Q: What does ML-r2SCAN+rVV10 with HSE06 band edges give for a hexagonal Zn(0001)/rhombohedral BiAlO<sub>3</sub>(11-20) stack (remark: this method failed a lab check)?
A: The electron Schottky barrier is 0.52 eV.

Q: What does ML-r2SCAN+rVV10 with HSE06 band edges give for a cubic Al(100)/orthorhombic AgCd<sub>2</sub>GaS<sub>4</sub>(010) stack, coincidence cell 3 (remark: this method failed a lab check)?
A: The electron Schottky barrier is 0.43 eV.

Q: What does ML-r2SCAN+rVV10 with HSE06 band edges give for an orthorhombic FeAl<sub>3</sub>Si<sub>2</sub>(110)/tetragonal SnO(001) stack, coincidence cell 2 (remark: this method failed a lab check)?
A: The electron Schottky barrier is -0.16 eV.

Q: What does ML-r2SCAN+rVV10 with HSE06 band edges give for a TaN(10-10) (P-6m2)/hexagonal Mg<sub>3</sub>BN<sub>3</sub>(10-10) stack (remark: this method failed a lab check)?
A: The electron Schottky barrier is 1.26 eV.

Q: What does ML-r2SCAN+rVV10 with HSE06 band edges give for a TiSi<sub>2</sub>(021) (Cmcm)/monoclinic Sc<sub>2</sub>Si<sub>2</sub>O<sub>7</sub>(010) stack (remark: this method failed a lab check)?
A: The electron Schottky barrier is 2.10 eV.

Q: What does ML-r2SCAN+rVV10 with HSE06 band edges give for Fm-3m Pt(100) on C2/m Ca3V2O8(100) (remark: this method failed a lab check)?
A: The electron Schottky barrier is 1.49 eV.

Q: What does ML-r2SCAN+rVV10 with HSE06 band edges give for a cubic PtSn<sub>2</sub>(111)/cubic InAs(110) stack (remark: this method failed a lab check)?
A: The electron Schottky barrier is -0.23 eV.

Task: estimate the ML-r2SCAN+rVV10 with HSE06 band edges result for Pm-3m VTc(110) on Pnma Sr2Sn(101) (remark: this method failed a lab check).
Answer: electron Schottky barrier 0.11 eV

Q: What does ML-r2SCAN+rVV10 with HSE06 band edges give for a tetragonal FeNi(101)/trigonal MgBr<sub>2</sub>(0001) stack (remark: this method failed a lab check)?
A: The electron Schottky barrier is 1.33 eV.

Task: estimate the ML-r2SCAN+rVV10 with HSE06 band edges result for I41/amd YSi2(101) on C2/m Al2O3(100) (remark: this method failed a lab check).
Answer: electron Schottky barrier 1.66 eV

Q: What does ML-r2SCAN+rVV10 with HSE06 band edges give for Im-3m K(110) on I-42d AgAlS2(101) (remark: this method failed a lab check)?
A: The electron Schottky barrier is 0.73 eV.

Q: What does ML-r2SCAN+rVV10 with HSE06 band edges give for a hexagonal Ti<sub>5</sub>Si<sub>3</sub>(0001)/rhombohedral NaBiO<sub>3</sub>(0001) stack (remark: this method failed a lab check)?
A: The electron Schottky barrier is -0.64 eV.

Task: estimate the ML-r2SCAN+rVV10 with HSE06 band edges result for a hexagonal Pt<sub>2</sub>Ge(10-10)/monoclinic MgMoO<sub>4</sub>(110) stack (remark: this method failed a lab check).
Answer: electron Schottky barrier 1.59 eV

Task: estimate the ML-r2SCAN+rVV10 with HSE06 band edges result for a tetragonal W<sub>2</sub>B(001)/tetragonal MgGeP<sub>2</sub>(001) stack, coincidence cell 3 (remark: this method failed a lab check).
Answer: electron Schottky barrier 1.20 eV

Q: What does ML-r2SCAN+rVV10 with HSE06 band edges give for Pnma Pt3Ge2(001) on Pnma ScAlO3(110) (remark: this method failed a lab check)?
A: The electron Schottky barrier is 2.96 eV.

Task: estimate the ML-r2SCAN+rVV10 with HSE06 band edges result for Pm-3m RuAl(100) on R-3c IrF3(11-20) (remark: this method failed a lab check).
Answer: electron Schottky barrier 2.22 eV